Formula & Symmetry & Method & R at the reflectance dip [%] \\
\hline
Zr-Nb-Ga-Co compound ZrNbGa$_2$Co$_4$ & C2/m & ML-r2SCAN & 50.2 \\
Pt-Zn-Ga compound Pt$_2$ZnGa$_3$ & Ccc2 & ML-r2SCAN & 49.8 \\
Ag8Ge2Si & Immm & ML-r2SCAN & 52.1 \\
lanthanum nickel nitride (La$_3$NiN) & Pnma & ML-r2SCAN & 40.9 \\
Y-Cu-Sn compound YCu$_9$Sn$_2$ & P4/mbm & ML-r2SCAN & 53.8 \\
NaZrZnPtSe$_6$ & Ima2 & ML-r2SCAN+rVV10 & 27.6 \\
B2 ZrIr & - & ML-r2SCAN & 32.2 \\
BaHf3Y4 & P21 & ML-r2SCAN+rVV10 & 51.2 \\
vanadium chromium nickel phosphide (V$_5$Cr$_3$Ni$_2$P$_7$) & R-3m & ML-r2SCAN & 45.6 \\
ordered Mg$_{0.25}$Zn$_{0.75}$Au & P4/mmm & ML-r2SCAN & 68.9 \\
Bi$_{4}$Tm$_{3}$PdBa$_{2}$ & P$\bar{4}$m2, No. 115 & ML-r2SCAN+rVV10 & 36.5 \\
Zr-V-Ga compound ZrVGa$_4$ & Fm-3m & ML-r2SCAN & 48.7 \\
Mn-Pd-Pt compound MnPd$_2$Pt$_5$ & Cmmm & ML-r2SCAN & 64.2 \\
Al-Co compound AlCo$_8$ & I4/mmm & ML-r2SCAN & 54.9 \\
Y2ZrRu3 & Cmmm & ML-r2SCAN & 40.4 \\
Ca2RhGe & R3m & ML-r2SCAN+rVV10 & 43.1 \\
La3PdZn8 & R-3m & ML-r2SCAN & 62.0 \\
Ti-Pt-Pb compound Ti$_6$PtPb & Pm-3 & ML-r2SCAN & 41.6 \\
titanium palladium arsenide (Ti$_2$Pd$_9$As) & P4/mmm & ML-r2SCAN & 59.2 \\
cobalt yttrium germanide (Co$_2$YGe) & Fm-3m & ML-r2SCAN & 42.8 \\
AuPtZn4 & F-43m & ML-r2SCAN & 48.1 \\
Y3Ag5 & P4/mmm & ML-r2SCAN & 45.7 \\
Ca-Ag-Sn compound CaAg$_4$Sn$_2$ & I4/mcm & ML-r2SCAN & 50.5 \\
Mg3AuCu3Ge2 & P-62m & ML-r2SCAN & 45.9 \\